Approximate values from a learned model for real and hypothetical materials (not first-principles results)

ML-r²SCAN predicts that MgMnAgSn in F-43m has a magnetic moment of 0.57 Bohr magnetons per atom. ML-r²SCAN+U predicts that K3RaCe2O6 in C2/m has a magnetic moment of 0.08 Bohr magnetons per atom. ML-r²SCAN+rVV10 predicts that SnH2I4 in P-1 has a magnetic moment of 0.00 Bohr magnetons per atom. ML-r²SCAN predicts that the tantalum gallium molybdenum carbide Ta$_{9}$Ga$_{5}$Mo$_{3}$C$_{3}$ in #25 has a magnetic moment of 0.00 Bohr magnetons per atom. ML-r²SCAN+rVV10 gives K$_{6}$MgBr$_{2}$Cl$_{6}$ in #225 a magnetic moment of 0.00 Bohr magnetons per atom. ML-r²SCAN predicts that the nickel scandium sulfide NiSc$_{2}$S$_{4}$ in #227 has a magnetic moment of 0.00 Bohr magnetons per atom. ML-r²SCAN+U gives the magnesium molybdenum oxide MgMoO$_{3}$ in #9 a magnetic moment of 0.00 Bohr magnetons per atom. ML-LDA gives La2Ir2Ge in C2/c a magnetic moment of 0.00 Bohr magnetons per atom.